formula; space group; system; method; lattice thermal conductivity (c) [W/(m K)]
ScOBr; P4/nmm; at 300 K; ML-r2SCAN meta-GGA; 1.05